At the ML-r2SCAN+rVV10 level, a (100) slab of monoclinic SiSeTe in P2_1/c, monoclinic shows an ionization potential of 5.7 eV.
At the ML-r2SCAN+rVV10 level, tetragonal YO4N in I4/m, tetragonal shows a predicted band gap of 3.2 eV.
At the ML-r2SCAN+rVV10 level, a dilute Mg solute in As in R-3m shows a heat of solution from its element of -0.2 eV.
At the ML-RPBE level, a (010) slab of orthorhombic AlNiNb2S4 in Cmcm, orthorhombic shows an adsorption energy of C by RPBE of 3.8 eV.
At the ML-r2SCAN level, SrLaO2I in Cmcm shows a hole mass of 2.2 m_e.
At the ML-r2SCAN level, orthorhombic Mg2AsN3 in Cmc2_1, orthorhombic shows an electronic permittivity by r2SCAN of 4.4.
At the ML-r2SCAN level, a neutral missing Cr atom in tetragonal CuCrSb in P4/nmm, tetragonal (Cr-rich) shows a formation energy of 0.3 eV.
At the ML-r2SCAN and HSE06 level, monoclinic Sr4SbO7 in P2_1, monoclinic shows a static dielectric constant of 14.
At the ML-r2SCAN level, a (11-20) slab of trigonal V2Hf2C3 in P3m1, trigonal shows a surface energy of 2.6 J/m2.
At the ML-r2SCAN+rVV10 level, amorphous Hf0.56Ba0.44O1.56 (remark: a learned potential made the glass) shows a density of 7.2 g/cm³.
According to ML-r2SCAN with HSE06 band edges, a MoIr3/Ge(110) Schottky junction (remark: this method failed a lab check) has an electron barrier of 0.5 eV.
At the ML-r2SCAN level, a neutral missing O atom in monoclinic TiSc5O6 in C2/m, monoclinic (O-rich) shows a formation energy of 6.3 eV.